Estimates from a network trained on simulations for materials that may not exist:

ML-r2SCAN+rVV10 gives amorphous Zr0.71Al0.15Ba0.14O1.78 (remark: a learned potential made the glass) a Young's modulus of elasticity of 113 GPa.
ML-r2SCAN+rVV10 predicts that amorphous Te59Pd37B4 oxide (remark: a learned potential made the glass) has a Young's modulus of elasticity of 50 GPa.
ML-r2SCAN+rVV10 predicts that amorphous B0.82Al0.18O1.5 (remark: a learned potential made the glass) has a Young's modulus of elasticity of 40 GPa.
ML-r2SCAN+rVV10 gives amorphous Sb0.03Te0.67S0.3 (remark: a learned potential made the glass) a Young's modulus of elasticity of 18 GPa.